Values estimated by a neural network for materials that may not exist (not first-principles results):

When Be6ZnMgO8 (I-4m2) is calculated with ML-r²SCAN+U, with HSE06's ε∞, the static dielectric constant is 7.3. When a (0001)-oriented surface of Ac3LaCs4S8 (R-3m) is calculated with ML-r²SCAN+rVV10, the surface energy is 0.45 J/m2. When R-3m KLaO2(10-14) on P-4m2 Ga2AsP(100) [zincblende (110)] is calculated with ML-r²SCAN+rVV10 (remark: this method failed a lab check), the work of separation is 0.70 J/m². We ran ML-r²SCAN+rVV10 on a Pb (111)/BaF2 (111) stack (remark: this method failed a lab check) and found that its work of separation is 0.29 J/m². When the Ni2Si/GaN (000-1) interface is calculated with ML-r²SCAN with HSE06 band edges (remark: this method failed a lab check), the electron barrier is 0.82 eV. We ran ML-r²SCAN on a (10-11)-oriented surface of Pd2B3 (P63/mmc) and found that its work function is 5.02 eV. When AgMg2BaKAs3 (P63mc) is calculated with ML-r²SCAN+rVV10, the estimated band gap is 0.00 eV. When a (0001)-oriented surface of InSc2C MAX phase is calculated with ML-BEEF-vdW, on RPBE's structures, the adsorption energy of Cl by BEEF-vdW is -3.30 eV. We ran ML-r²SCAN+rVV10 on a neutral B vacancy in (NF4)(BF4) (Pbcm) (B-rich) and found that its formation energy is 13.47 eV. We ran ML-r²SCAN+rVV10 on LuK3P2 (Ibam) and found that its shear modulus is 10.5 GPa. When Im-3m Li(100) on Fm-3m BaO(100) is calculated with ML-r²SCAN+rVV10 with HSE06 band edges (remark: this method failed a lab check), the electron barrier is 0.07 eV. We ran ML-HSE06 + spin-orbit coupling on the InxAl1−xP (x = 0.875)/In0.375Ga0.625As0.875Sb0.125 interface, pseudomorphic on ZnSe0.5Te0.5(001) (remark: this method failed a lab check) and found that its electron barrier from the first layer into the second is -0.43 eV. We ran ML-r²SCANh on Ga32As8P23Sb (C222) and found that its formation energy is -0.50 eV/atom. When AmF2 (Pnma) is calculated with ML-r²SCAN+rVV10, the electron effective mass is 0.45 m_e. When the (110) surface of Gd2GeO5 (C2/c) is calculated with ML-r²SCAN, the ionization potential is 6.43 eV. We ran ML-r²SCAN on ReRu2VB6 (Pbcn) and found that its formation energy is -0.41 eV/atom. When a-Si0.62Al0.21La0.17O1.41N0.27 is calculated with an ML model of a learned potential, the density is 3.31 g/cm³. We ran ML-r²SCAN+rVV10 on GdSeI (Pmmn) (remark: without LO-TO splitting) and found that its highest zone-center phonon is 198 cm-1. We ran ML-r²SCAN+U on CrB2RuF11 (P63/mmc) (remark: without LO-TO splitting) and found that its highest zone-center phonon is 1171 cm-1. We ran ML-HSE on Hf7AgO16 (P1) and found that its electronic permittivity is 5.31. We ran ML-HSE on a N-on-O substitution (NO) in Zn4Mg2SeO5F8 (P-1) (remark: further charges may be stable) and found that its transition level above valence band (+1/0) is 0.77 eV. When interstitial Zn diffusion in ZnSe (F-43m) (ion charge: 2, path: the easiest) is calculated with ML-HSE06 on a learned potential's paths, the migration barrier is 0.58 eV. We ran ML-HSE on Ca2ScVN4 (Pmn21) and found that its electronic permittivity is 5.43. When GaPtRh2 (I4/mmm) is calculated with ML-r²SCAN, the formation energy is -0.39 eV/atom. When Mg15ZnO16 (P4/mmm) is calculated with ML-r²SCAN, the hole mass is 1.97 m_e. We ran ML-r²SCAN+rVV10 with HSE06 band edges on a bcc Cs (110) contact to cubic Rb2Se (110) (remark: this method failed a lab check) and found that its electron barrier is 0.17 eV. We ran ML-r²SCAN+rVV10 with HSE06 band edges on an orthorhombic Cu2SnTe3 (010) contact to rhombohedral Bi2Se3 (0001) (remark: this method failed a lab check) and found that its electron barrier is -0.76 eV. We ran an ML model of a dielectric-dependent hybrid + spin-orbit coupling on the BiScO3/Ba0.5Pb0.5Sn0.5Ti0.5O3 interface, pseudomorphic on CaSnO3(001) (remark: this method failed a lab check) and found that its hole barrier from the first layer into the second is 0.51 eV. We ran ML-r²SCAN on a (0 0 1)-oriented surface of NiLa2O4 (P42/ncm) (from the bulk band edges) and found that its ionization potential is 3.28 eV. We ran ML-HSE06 + spin-orbit coupling on the In0.375Al0.125Ga0.5As0.9375Sb0.0625/Si1−xGex (x = 0.03125) interface, pseudomorphic on GaAs(001) (remark: this method failed a lab check) and found that its electron barrier from the first layer into the second is -0.39 eV. We ran ML-r²SCAN with HSE06 band edges on As on the Se site (AsSe) in Si3As2Se3 (Cmc21) (Δμ at the growth limit of lowest defect ΔH_f) (remark: further charges may be stable) and found that its formation energy with Fermi level in mid gap is 0.70 eV. We ran ML-r²SCAN+rVV10 on a-Ge9Te80Se11 (at.%) (remark: a learned potential made the glass) and found that its formation energy is 0.08 eV/atom.